# Approximate values from a learned model for known or invented materials (not simulated directly)

interface of SrHfO3 with BaSnO3, (001) orientation, at the in-plane lattice constant of Ba0.5Pb0.5SnO3; an ML model of a dielectric-dependent hybrid with spin–orbit coupling (remark: this method failed a lab check); conduction band step from SrHfO3 to BaSnO3: -3.33 eV
interface of LaAl0.75Sc0.25O3 with Sr0.5Ca0.5Sn0.25Ti0.75O3, (001) orientation, at the in-plane lattice constant of PbGeO3; an ML model of a dielectric-dependent hybrid with spin–orbit coupling (remark: this method failed a lab check); conduction band step from LaAl0.75Sc0.25O3 to Sr0.5Ca0.5Sn0.25Ti0.75O3: -2.09 eV
interface of β-Ga2O3 with β-(Al0.75Ga0.25)2O3, (010) orientation, at the in-plane lattice constant of β-In0.5Ga1.5O3; an ML model of a dielectric-dependent hybrid with spin–orbit coupling (remark: this method failed a lab check); conduction band step from β-Ga2O3 to β-Al1.5Ga0.5O3: 1.34 eV
interface of PbSnO3 with K0.5Ag0.5NbO3, (001) orientation, at the in-plane lattice constant of BiGaO3; an ML model of a dielectric-dependent hybrid with spin–orbit coupling (remark: this method failed a lab check); conduction band step from PbSnO3 to K0.5Ag0.5NbO3: -0.74 eV
PbHfO3/Ba0.5Sr0.5Sn0.5Ti0.5O3 on BiInO3(001); an ML model of a dielectric-dependent hybrid with spin–orbit coupling (remark: this method failed a lab check); conduction band step from PbHfO3 to Ba0.5Sr0.5Sn0.5Ti0.5O3: 0.26 eV
interface of β-AlGaO3 with β-(Al0.75Ga0.25)2O3, (010) orientation, at the in-plane lattice constant of β-Al0.5Ga1.5O3; an ML model of a dielectric-dependent hybrid with spin–orbit coupling (remark: this method failed a lab check); conduction band step from β-AlGaO3 to β-Al1.5Ga0.5O3: 0.39 eV
interface of KTa0.75Nb0.25O3 with YScO3, (001) orientation, at the in-plane lattice constant of SrTiO3; an ML model of a dielectric-dependent hybrid with spin–orbit coupling (remark: this method failed a lab check); conduction band step from KTa0.75Nb0.25O3 to YScO3: 3.40 eV
SrSnO3/AgSbO3 on PrScO3(001); an ML model of a dielectric-dependent hybrid with spin–orbit coupling (remark: this method failed a lab check); conduction band step from SrSnO3 to AgSbO3: -2.07 eV
interface of BiScO3 with SrHfO3, (001) orientation, at the in-plane lattice constant of Ba0.5Ca0.5Hf0.75Ge0.25O3; an ML model of a dielectric-dependent hybrid with spin–orbit coupling (remark: this method failed a lab check); conduction band step from BiScO3 to SrHfO3: 1.66 eV
Sr0.5Pb0.5TiO3/YInO3 on BaSn0.5Ge0.5O3(001); an ML model of a dielectric-dependent hybrid with spin–orbit coupling (remark: this method failed a lab check); conduction band step from Sr0.5Pb0.5TiO3 to YInO3: 1.35 eV
interface of La0.5Bi0.5ScO3 with La0.5Bi0.5Lu0.5Y0.5O3, (001) orientation, at the in-plane lattice constant of KNbO3; an ML model of a dielectric-dependent hybrid with spin–orbit coupling (remark: this method failed a lab check); conduction band step from La0.5Bi0.5ScO3 to La0.5Bi0.5Lu0.5Y0.5O3: 0.29 eV
interface of PbHf0.5Sn0.5O3 with SrHf0.75Sn0.25O3, (001) orientation, at the in-plane lattice constant of SrZrO3; an ML model of a dielectric-dependent hybrid with spin–orbit coupling (remark: this method failed a lab check); conduction band step from PbHf0.5Sn0.5O3 to SrHf0.75Sn0.25O3: 2.05 eV
Ba0.5Ca0.5Hf0.25Sn0.75O3/KNbO3 on PrScO3(001); an ML model of a dielectric-dependent hybrid with spin–orbit coupling (remark: this method failed a lab check); conduction band step from Ba0.5Ca0.5Hf0.25Sn0.75O3 to KNbO3: -1.63 eV
interface of K0.5Ag0.5Ta0.5Nb0.5O3 with LaIn0.75Lu0.25O3, (001) orientation, at the in-plane lattice constant of PrScO3; an ML model of a dielectric-dependent hybrid with spin–orbit coupling (remark: this method failed a lab check); conduction band step from K0.5Ag0.5Ta0.5Nb0.5O3 to LaIn0.75Lu0.25O3: 2.27 eV
interface of β-Ga2O3 with β-AlGaO3, (010) orientation, at the in-plane lattice constant of β-Al1.25Ga0.75O3; an ML model of a dielectric-dependent hybrid with spin–orbit coupling (remark: this method failed a lab check); conduction band step from β-Ga2O3 to β-AlGaO3: 1.18 eV
PbZr0.75Sn0.25O3/KTaO3 on PbZr0.75Sn0.25O3(001); an ML model of a dielectric-dependent hybrid with spin–orbit coupling (remark: this method failed a lab check); conduction band step from PbZr0.75Sn0.25O3 to KTaO3: -0.71 eV